Machine-learning estimates, not calculations

4H-SiC, nearest-neighbor pair of interstitial Na and a S_C substitution by ML-HSE06 (remark: shallow levels aren't counted) => thermodynamic charge transition level (+3/+2) from the valence band 1.91 eV
diamond-cubic Ge (Fd-3m), nearest-neighbour pair of an interstitial F atom and Sn at a site normally held by Ge by estimated HSE06 (remark: shallow levels aren't counted) => ε(+1/-1) above the valence band maximum 0.12 eV
wurtzite GaN, substitutional Mo on the Ga sublattice next to a Ga vacancy by estimated HSE06 (remark: shallow levels aren't counted) => transition level above valence band (0/-1) 2.04 eV
ZnTe (F-43m), extra, interstitial Co atom paired with an O_i interstitial by ML-HSE06 (remark: shallow levels aren't counted) => ε(0/-1) above the valence band maximum 2.18 eV
theta-Al2O3 (C2/m), Fe replacing an Al atom next to a Mg_Al substitution by ML-predicted HSE06 (remark: shallow levels aren't counted) => ε(0/-1) above the valence band maximum 1.44 eV
HfZrO4 (Pc), nearest-neighbour pair of the Sc_Hf substitutional defect and Sb substituting for Zr, an ordered alloy by ML-predicted HSE06 (remark: shallow levels aren't counted) => 0/-2 ionization level above the VBM 4.06 eV
silicon, 1NN complex of an interstitial F atom with Ti at a site normally held by Si by ML-estimated HSE06 (remark: shallow levels aren't counted) => transition level above valence band (+1/-1) 0.82 eV
α-quartz SiO2, nearest-neighbour pair of Sn on the Si sublattice and Zn occupying one Si site by surrogate HSE06 (remark: shallow levels aren't counted) => transition level above valence band (+1/0) 0.34 eV
quartz-type GeO2, germanium vacancy beside iron at a germanium site by ML-HSE06 (remark: shallow levels aren't counted) => energy of the -2/-3 transition above the valence band top 4.74 eV
wurtzite AlN (P63mc), N at an interstitial site with one Cl atom in place of a host N atom as its nearest neighbour by ML-HSE06 (remark: shallow levels aren't counted) => +2/+1 level, VBM-referenced 0.53 eV
sinoite (Si2N2O), arsenic at an oxygen site next to phosphorus substituting for silicon by ML-estimated HSE06 (remark: shallow levels aren't counted) => transition level above valence band (-2/-4) 6.6 eV
zinc-blende ZnSe, Ga on the Se sublattice with Mg occupying one Zn site as its nearest neighbour by ML-HSE06 (remark: shallow levels aren't counted) => location of ε(0/-1) above the valence band edge 1.22 eV